| compound | space group | system | theory | remark | result |
|---|---|---|---|---|---|
| CaTe$_4$Y$_2$ | C2/m | - | ML-r2SCAN | without LO-TO splitting | highest optical phonon frequency at Γ 204 cm⁻¹ |
| Nb$_2$O$_9$Ra$_4$ | P$\bar{3}$c1 | - | ML-DD-r2SCANH with spin-orbit coupling | - | predicted band-gap energy 5.57 eV |
| Au$_3$Se$_2$ bilayer | - | - | ML-r2SCAN+rVV10 | this method failed a lab check | work of adhesion 0.420 J/m^2 |
| Tl(0001) on ReO3(110) (rhenium trioxide structure) | - | - | ML-r2SCAN+rVV10 | this method failed a lab check | interfacial work of separation 0.74 J/m^2 |
| CrFe$_2$O$_6$ | P$\bar{3}$1m | - | ML-r2SCAN+rVV10 | - | low-frequency dielectric constant 61.2 |
| DyTiFe2Ge2 | P4/nmm | Dy and Ti on each other's sites, charge: 0 | ML-r2SCAN | - | antisite pair formation energy (nearby sites) 1.54 eV |
| dipotassium hexachloroplatinate | P$\bar{3}$m1 | - | ML-HSE06 | - | ε$_∞$ 3.29 |
| In0.9375Ga0.0625As/InAs0.5625P0.4375 on GaAs0.0625P0.9375(001) | - | - | ML-HSE06 with spin–orbit coupling | this method failed a lab check | CBO (InAs$_{0.5625}$P$_{0.4375}$ − In$_{0.9375}$Ga$_{0.0625}$As) 0.16 eV |
| As$_2$K$_3$Na$_2$Rb | P3m1 | - | ML-r2SCAN | - | G 8.5 GPa |
| amorphous Fe64P19B17 | - | - | ML-r2SCAN | a learned potential made the glass; the modulus is about 15% above a fully relaxed glass's | E-modulus 168 GPa |
| elemental rhodium | Fm$\bar{3}$m | scandium dissolved at low concentration | ML-r2SCAN | - | heat of solution with respect to the pure elemental solute -2.36 eV |
| Cl$_6$Li$_2$Sn | P$\bar{3}$1m | - | ML-r2SCAN+rVV10, without spin-orbit coupling, over all directions | - | CBM effective mass 1.00 m0 |
| Ba0.5Pb0.5HfO3/BaSnO3 on YInO3(001) | - | - | an ML model of a dielectric-dependent hybrid with spin–orbit coupling | this method failed a lab check | CBO (BaSnO$_3$ − Ba$_{0.5}$Pb$_{0.5}$HfO$_3$) -1.70 eV |
| PtCu6Ag | P4/mmm | - | ML-r2SCAN | - | Drude plasma energy ħΩ_p 6.43 eV |
| Cd (0001) deposited on Zr-ended CaZrO$_3$ (010) (orthorhombic perovskite type) | - | - | ML-r2SCAN+rVV10 with HSE06 band edges | - | Schottky barrier Φ$_n$ 2.02 eV |
| AsSeTlZn | R3m | one thallium and one zinc atom with their lattice sites swapped, charge: 0 | ML-r2SCAN | - | antisite pair formation energy (nearby sites) 0.37 eV |
| Tm3Be2InS8 | F-43m | - | ML-r2SCAN+rVV10, without spin-orbit coupling, over all directions | - | CBM effective mass 0.33 m0 |
| Co$_3$Ge$_4$Sc$_2$ | Pnma | (010) face | ML-r2SCAN | - | workfunction 4.31 eV |
| CuAu$_3$ (100) deposited on AlGaAs$_2$ (001) [zincblende (100)] | - | - | ML-r2SCAN+rVV10 with HSE06 band edges | this method failed a lab check | Schottky barrier Φ$_n$ 1.05 eV |
| Er$_2$O$_7$Tc$_2$ | P$\bar{1}$ | - | ML-HSE06 | - | ε$_∞$ 5.51 |
| Ca$_4$Cl$_{12}$Co$_2$F$_6$Sr$_3$ | P$\bar{3}$1m | - | ML-r2SCAN+U | - | CBM effective mass 48 m0 |
| InGaAs (In fraction 0.3125)/AlAsSb (Sb fraction 0.125) heterostructure, (001) orientation, at the in-plane lattice constant of In$_{0.25}$Ga$_{0.75}$As | - | - | ML-HSE06 with spin–orbit coupling | this method failed a lab check | VBO (In$_{0.3125}$Ga$_{0.6875}$As − AlAs$_{0.875}$Sb$_{0.125}$) 0.37 eV |
| PdPb$_2$/InGaP$_2$ (001) Schottky contact | - | - | ML-r2SCAN with HSE06 band edges | this method failed a lab check | Schottky barrier Φ$_n$ 1.02 eV |
| BaP$_2$Zn | I4/mmm | (001) face | an ML model of the study of adsorption in HSE06+D4 (starting from r2SCAN's structures) | - | hydrogen adsorption energy E$_{ads}$ at the HSE06-D4 level -0.26 eV |
| Ni$_{18}$Si$_2$TaTi$_4$ | P4/mmm | - | ML-r2SCAN | - | Drude plasma energy ħΩ_p 2.22 eV |
| AgBiCl$_2$S | Cmcm | Ge incorporated on the Bi sublattice | ML-r2SCAN with HSE06 band edges | further charges may be stable | trap level E$_t$ − E$_v$ (0/-1) 0.26 eV |
| Si$_{24}$B$_{33}$N$_{43}$ glass (density 2.682 g/cm³) | - | - | ML-r2SCAN+rVV10 | a learned potential made the glass | formation energy relative to the pure elements -0.71 eV atom⁻¹ |
| In$_{0.0625}$Al$_{0.9375}$As$_{0.0625}$P$_{0.9375}$/ZnS$_{0.625}$Se$_{0.25}$Te$_{0.125}$ heterostructure, (001) orientation, at the in-plane lattice constant of In$_{0.0625}$Al$_{0.9375}$P | - | - | ML-HSE06 with spin–orbit coupling | this method failed a lab check | CBO (ZnS$_{0.625}$Se$_{0.25}$Te$_{0.125}$ − In$_{0.0625}$Al$_{0.9375}$As$_{0.0625}$P$_{0.9375}$) 0.30 eV |
| holmium ferrite perovskite | - | (210) face | ML-r2SCAN | 4f levels left out | valence band maximum below the vacuum level 5.63 eV |
| Pd$_5$Te$_3$ | P2$_1$ | - | ML-r2SCAN+rVV10 | - | G 25.0 GPa |
| CMgRh$_3$ | Pm$\bar{3}$m | - | ML-r2SCAN | - | predicted band-gap energy 0.00 eV |
| Na$_2$PdSTe | Imm2 | - | ML-HSE06 | - | predicted band-gap energy 1.36 eV |